Rough figures, taken from calculations and perturbed at random

* monoclinic HfO2, In–Ta defect pair (In(Hf)–Ta(Hf)): approximate HSE06 E(+/0) - E_VBM -0.19 eV
* monoclinic ZrO2 in P21/c, Ca–Ga defect pair (Ca(Zr)–Ga(Zr)): approximate HSE06 (remark: the host may rearrange around Ca_Zr–Ga_Zr(-1)) E(-/3-) - E_VBM 1.77 eV
* wurtzite AlN in P63mc, Hf–Hf defect pair (Hf(Al)–Hf(Al)): approximate HSE06 E(2+/+) - E_VBM 3.78 eV
* hafnon (HfSiO4), N–Ti defect pair (N(O)–Ti(Hf)): approximate HSE06 E(-/2-) - E_VBM 4.88 eV
* α-Al2O3 in R-3c, Hf–N defect pair (Hf(Al)–N(O)): approximate HSE06 E(2+/+) - E_VBM 0.99 eV
* rutile TiO2, Nb–vacancy defect pair (Nb(Ti)–V(O)): approximate HSE06 (remark: sensitive to the host's soft mode; Nb_Ti–v_O(+3) may not be converged) E(3+/0) - E_VBM 2.57 eV
* 2H-WSe2 in P63/mmc, Ti substituting for W (Ti(W)): approximate HSE06 E(0/-) - E_VBM 0.31 eV
* C in Fd-3m, Ge on C's site next to N on C's site: approximate HSE06 E(0/-) - E_VBM 4.44 eV
* ordered Hf0.5Zr0.5O2 in Pc, C–La defect pair (C(O)–La(Zr)), an ordered alloy: approximate HSE06 E(+/0) - E_VBM 2.57 eV
* bixbyite In2O3 in Ia-3, Si–Zn defect pair (Si(In)–Zn(In)): approximate HSE06 (remark: the host may rearrange around Si_In–Zn_In(+2)) E(2+/+) - E_VBM 0.6 eV
* cubic GaAs, vacancy–H defect pair (V(As)–H(i)): approximate HSE06 (remark: v_As–H_i(-2) can rearrange into a lower defect; v_As–H_i can rearrange into a lower defect) E(0/2-) - E_VBM 1.36 eV
* zinc-blende SiGe in F-43m, C on Si's site next to a vacancy of Si, an ordered alloy: approximate HSE06 (remark: C_Si–v_Si(-2) can rearrange into a lower defect; C_Si–v_Si(-3) can rearrange into a lower defect; C_Si–v_Si can rearrange into a lower defect; at or just beyond a band edge in HSE06) E(2-/3-) - E_VBM 1.2 eV
* alpha-quartz SiO2, C–Ga defect pair (C(Si)–Ga(Si)): approximate HSE06 (remark: the host may rearrange around C_Si–Ga_Si(+1)) E(+/0) - E_VBM 0.2 eV
* diamond cubic Si in Fd-3m, Al on Si's site next to B on Si's site: approximate HSE06 E(-/2-) - E_VBM 0.63 eV
* β-Ga2O3, S–vacancy defect pair (S(O)–V(Ga)): approximate HSE06 (remark: S_O–v_Ga(+3) can rearrange into a lower defect; S_O–v_Ga can rearrange into a lower defect) E(3+/0) - E_VBM 2.94 eV
* wurtzite GaN, S–vacancy defect pair (S(N)–V(N)): approximate HSE06 (remark: S_N–v_N(+4) may not be converged; at or just beyond a band edge in HSE06) E(4+/2+) - E_VBM -0.17 eV